Estimates for ideal, clean interfaces

We ran ML-r²SCAN+rVV10 on NiSi2(111) with a Nb5Te4(100) overlayer and found that its work of interfacial separation is 0.55 J m⁻². When YRh2(110) with a ScRh3(110) overlayer is calculated with ML-r²SCAN+rVV10, the work of interfacial separation is 4.6 J m⁻². When WSe2(0001) with a BaSnO3(100) overlayer is calculated with ML-r²SCAN+rVV10, the work of interfacial separation is 0.54 J m⁻². We ran ML-r²SCAN+rVV10 on Ti3Al(0001) with a TaSi2(0001) overlayer and found that its work of interfacial separation is 4.96 J m⁻². We ran ML-r²SCAN+rVV10 on Au(110) with a HfB2(10-11) overlayer and found that its work of interfacial separation is 2.85 J m⁻². When the interface between Al3Sc(111) and MgWO4(010) is calculated with ML-r²SCAN+rVV10 (remark: this method failed a lab check: a work of adhesion's change between two substrates), the work of separation (WoS) is 0.73 J m⁻². We ran ML-r²SCAN+rVV10 on R-3m KYS2(10-14) on I4/mmm Bi2O2Se(103) and found that its work of interfacial separation is 0.98 J m⁻². When AlGaAs2(112) [zincblende (110)] with a CaHBr(001) overlayer is calculated with ML-r²SCAN+rVV10, the work of interfacial separation is 0.18 J m⁻². When the interface between Ni(001) and Li3PO4(110) is calculated with ML-r²SCAN+rVV10 (remark: this method failed a lab check: a work of adhesion's change between two substrates), the work of separation (WoS) is 0.72 J m⁻². We ran ML-r²SCAN+rVV10 on the interface between Tl(0001) and TaN-terminated ε-TaN-structured TaN(0001) (remark: this method has passed no lab check, and failed one on pairs that react) and found that its work of separation (WoS) is 1.16 J m⁻². When C2/m CuAl(10-1) on P6/mmm ThNi2(10-10) is calculated with ML-r²SCAN+rVV10, the work of interfacial separation is 4.33 J m⁻². We ran ML-r²SCAN+rVV10 on the interface between Ir(111) and YTaO4(−111) (remark: this method failed a lab check: a work of adhesion's change between two substrates) and found that its work of separation (WoS) is 1.28 J m⁻². When the interface between Ce(001) and Mo2B(101) is calculated with ML-r²SCAN+rVV10 (remark: this method has passed no lab check, and failed one on pairs that react), the work of separation (WoS) is 3.68 J m⁻². We ran ML-r²SCAN+rVV10 on Ca2AsI(10-11) with a Li(110) overlayer (remark: this method failed a lab check: work of separation) and found that its work of interfacial separation is 0.62 J m⁻². We ran ML-r²SCAN+rVV10 on ThP(100) with a TiC(100) overlayer and found that its work of interfacial separation is 1.45 J m⁻². We ran ML-r²SCAN+rVV10 on Fm-3m LaH2(110) on P42/mnm RuO2(100) and found that its work of interfacial separation is 3.74 J m⁻². We ran ML-r²SCAN+rVV10 on the interface between Cu(001) and LaInO3(001) (remark: this method failed a lab check: a work of adhesion's change between two substrates) and found that its work of separation (WoS) is 1.52 J m⁻². When Cmcm La3TaO7(001) on Fd-3m MgSc2S4(110) is calculated with ML-r²SCAN+rVV10, the work of interfacial separation is 1.09 J m⁻². When Fm-3m InTe(111) on Fm-3m Cu(110) is calculated with ML-r²SCAN+rVV10, the work of interfacial separation is 1.66 J m⁻². We ran ML-r²SCAN+rVV10 on I-43m Pd16S7(110) on Fm-3m TbTe(100) and found that its work of interfacial separation is 2.12 J m⁻². When Si(111) with a HgF2(111) overlayer is calculated with ML-r²SCAN+rVV10, the work of interfacial separation is 2.85 J m⁻². We ran ML-r²SCAN+rVV10 on ScTaO4(010) with a Pt2Si(101) overlayer (remark: this method failed a lab check: work of separation) and found that its work of interfacial separation is 0.69 J m⁻². When Ba2SnO4(001) with a Nb3Te(100) overlayer is calculated with ML-r²SCAN+rVV10 (remark: this method failed a lab check: work of separation), the work of interfacial separation is 1.37 J m⁻². When Pt(110) with an AlB2-type YSi2(10-10) overlayer is calculated with ML-r²SCAN+rVV10, the work of interfacial separation is 4.71 J m⁻². We ran ML-r²SCAN+rVV10 on RbLaO2(10-14) with a NiSb(10-10) overlayer (remark: this method failed a lab check: work of separation) and found that its work of interfacial separation is 0.66 J m⁻². When the interface between Ce(001) and B-terminated Mo2B(001) is calculated with ML-r²SCAN+rVV10 (remark: this method has passed no lab check, and failed one on pairs that react), the work of separation (WoS) is 3.64 J m⁻². We ran ML-r²SCAN+rVV10 on Ca2Ge(001) with a V3Sn(100) overlayer (remark: this method failed a lab check: work of separation) and found that its work of interfacial separation is 1.87 J m⁻². When Hf5Si3(10-10) with a HfSi(110) overlayer is calculated with ML-r²SCAN+rVV10, the work of interfacial separation is 4.14 J m⁻². When P63mc ZnO(11-20) on Pnma Ca2GeO4(010) is calculated with ML-r²SCAN+rVV10, the work of interfacial separation is 1.24 J m⁻². When LaRh(001) with a SrPd2(100) overlayer is calculated with ML-r²SCAN+rVV10, the work of interfacial separation is 2.22 J m⁻². When Pnma Ir2Si(010) on I4/m Zr5Te4(100) is calculated with ML-r²SCAN+rVV10, the work of interfacial separation is 2.42 J m⁻². We ran ML-r²SCAN+rVV10 on P-62m Pd2Si(11-21) on R-3m LiCoO2(0001) (remark: this method failed a lab check: work of separation) and found that its work of interfacial separation is 1 J m⁻².